Estimates for ideal, clean interfaces

[ML-r2SCAN+rVV10] MoSi₂(001)/AuBr(001) interface (remark: this method failed a lab check: work of separation): W_sep = 0.5 J m-2
[ML-r2SCAN+rVV10] BaNb₄O₆(001)/Cu₃Ge(001) interface: W_sep = 1.1 J m-2
[ML-r2SCAN+rVV10] TiN(001) on top of tugarinovite-type MoO₂(100) (remark: this method has passed no lab check, and failed one on pairs that react): W_sep = 2.1 J m-2
[ML-r2SCAN+rVV10] Zr₃O(112̄3)/In(101) interface: W_sep = 2.7 J m-2
[ML-r2SCAN+rVV10] Pca21 PtGeSe(010) on F-43m TmNiSb(100): W_sep = 1.9 J m-2
[ML-r2SCAN+rVV10] R-3m Bi4Se3(0001) on P63/mmc TaS2(0001): W_sep = 0.5 J m-2
[ML-r2SCAN+rVV10] MoN(112̄0)/HfH₂(101) interface: W_sep = 3.5 J m-2
[ML-r2SCAN+rVV10] YbPd(111)/Sr(101̄0) interface: W_sep = 2 J m-2
[ML-r2SCAN+rVV10] I4/mmm ZrAl3(101) on Pm-3m AuZn(110): W_sep = 2.7 J m-2
[ML-r2SCAN+rVV10] LaGa₂(0001)/AuI(001) interface (remark: this method failed a lab check: work of separation): W_sep = 2.3 J m-2
[ML-r2SCAN+rVV10] ThN(111)/YbIn(111) interface: W_sep = 2 J m-2
[ML-r2SCAN+rVV10] Bi(0001) on top of olivine-type BeAl₂O₄(100) (remark: this method failed a lab check: a work of adhesion's change between two substrates): W_sep = 0.6 J m-2